BaCu2Tc4Se2O16 [Pmm2] was studied in ML-r2SCAN, where its mean linear CTE at 300 K equals 11 10⁻⁶/K.
the K-Pt-Bi compound K2Pt3Bi3 [Pmmm] was studied in ML-r2SCAN, where its mean linear CTE at 300 K equals 21 10⁻⁶/K.
Within ML-r²SCAN, quasi-harmonic to first order, Cs2KGdF6 [I4/m] is found to have a direction-averaged linear expansion coefficient αL(300 K) computed with the r2SCAN functional of 25 10⁻⁶/K.
La3Ti4 [I-43d] was studied in ML-r²SCAN, quasi-harmonic to first order, where its direction-averaged linear expansion coefficient αL(300 K) computed with the r2SCAN functional equals 12 10⁻⁶/K.
H11C16N3O10 [P-1] was studied in ML-r2SCAN, where its mean linear CTE at 300 K equals 21 10⁻⁶/K.
K4OSe [P4/mmm] was studied in ML-r²SCAN+rVV10, quasi-harmonic to first order, where its direction-averaged linear expansion coefficient αL(300 K) computed with the r2SCAN functional equals 29 10⁻⁶/K.
Within ML-r²SCAN, quasi-harmonic to first order, HfNbN2 (hafnium niobium nitride) [P4/mmm] is found to have a direction-averaged linear expansion coefficient αL(300 K) computed with the r2SCAN functional of 7 10⁻⁶/K.
La2ZrO5 [P21/c] was studied in ML-r2SCAN, where its mean linear CTE at 300 K equals 8 10⁻⁶/K.
Within ML-r²SCAN, quasi-harmonic to first order, ScZn2Ni8B12Rh [P4] is found to have a direction-averaged linear expansion coefficient αL(300 K) computed with the r2SCAN functional of 9 10⁻⁶/K.
Within ML-r2SCAN, InSbO4 [P2/c] is found to have a mean linear CTE at 300 K of 5 10⁻⁶/K.
Fe2MnAl [Fm-3m] was studied in ML-r2SCAN, where its mean linear CTE at 300 K equals 12 10⁻⁶/K.
Within ML-r2SCAN, BaTa2O6 (barium tantalum oxide) [P42/mnm] is found to have a mean linear CTE at 300 K of 6 10⁻⁶/K.
Within ML-r2SCAN, Hf3Au2 [I4/mmm] is found to have a mean linear CTE at 300 K of 9 10⁻⁶/K.
Within ML-r²SCAN, quasi-harmonic to first order, Hf3PbC (hafnium lead carbide) [P42nm] is found to have a direction-averaged linear expansion coefficient αL(300 K) computed with the r2SCAN functional of 7 10⁻⁶/K.
Ca5GeP2 [C2] was studied in ML-r²SCAN, quasi-harmonic to first order, where its direction-averaged linear expansion coefficient αL(300 K) computed with the r2SCAN functional equals 15 10⁻⁶/K.
SrLa3Pt8 [R3m] was studied in ML-r²SCAN, quasi-harmonic to first order, where its direction-averaged linear expansion coefficient αL(300 K) computed with the r2SCAN functional equals 11 10⁻⁶/K.
Within ML-r2SCAN, InY7O12 (indium yttrium oxide) [C2/c] is found to have a mean linear CTE at 300 K of 7 10⁻⁶/K.
Within ML-r2SCAN, CdAl2O4 (cadmium aluminum oxide) [Fd-3m] is found to have a mean linear CTE at 300 K of 6 10⁻⁶/K.
Within ML-r2SCAN, Al2C (aluminum carbide) [R-3] is found to have a mean linear CTE at 300 K of 7 10⁻⁶/K.
BeMoN2 [P63/mmc] was studied in ML-r2SCAN, where its mean linear CTE at 300 K equals 6 10⁻⁶/K.
MnNi3 [Pm-3m] was studied in ML-r²SCAN, quasi-harmonic to first order, where its direction-averaged linear expansion coefficient αL(300 K) computed with the r2SCAN functional equals 11 10⁻⁶/K.
V3Si2 [P4/mbm] was studied in ML-r2SCAN, where its mean linear CTE at 300 K equals 8 10⁻⁶/K.
Au3Ge (gold germanide) [Pmmn] was studied in ML-r2SCAN, where its mean linear CTE at 300 K equals 22 10⁻⁶/K.
BaU7O9 (barium uranium oxide) [P4/mmm] was studied in ML-r2SCAN, where its mean linear CTE at 300 K equals 9 10⁻⁶/K.
Within ML-r²SCAN+rVV10, quasi-harmonic to first order, the Zr-Sn compound ZrSn4 [Immm] is found to have a direction-averaged linear expansion coefficient αL(300 K) computed with the r2SCAN functional of 14 10⁻⁶/K.
V4C [I41/amd] was studied in ML-r²SCAN, quasi-harmonic to first order, where its direction-averaged linear expansion coefficient αL(300 K) computed with the r2SCAN functional equals 5 10⁻⁶/K.
Within ML-r²SCAN, quasi-harmonic to first order, Ba2SrAs2 (barium strontium arsenide) [P21/c] is found to have a direction-averaged linear expansion coefficient αL(300 K) computed with the r2SCAN functional of 13 10⁻⁶/K.
Within ML-r²SCAN, quasi-harmonic to first order, the Ca-Hf-Zr-V compound Ca3HfZr13V2 [P4/mmm] is found to have a direction-averaged linear expansion coefficient αL(300 K) computed with the r2SCAN functional of 9 10⁻⁶/K.
CsV(SO4)2 [P-3] was studied in ML-r2SCAN, where its mean linear CTE at 300 K equals 18 10⁻⁶/K.
MgPdTeO6 [P-31c] was studied in ML-r²SCAN, quasi-harmonic to first order, where its direction-averaged linear expansion coefficient αL(300 K) computed with the r2SCAN functional equals 8 10⁻⁶/K.
GaBi8Y7Pb8Se32 [Cm] was studied in ML-r²SCAN, quasi-harmonic to first order, where its direction-averaged linear expansion coefficient αL(300 K) computed with the r2SCAN functional equals 13 10⁻⁶/K.
the Ba-Ga-Pd-Au compound Ba4Ga5Pd2Au5 [R3] was studied in ML-r²SCAN, quasi-harmonic to first order, where its direction-averaged linear expansion coefficient αL(300 K) computed with the r2SCAN functional equals 16 10⁻⁶/K.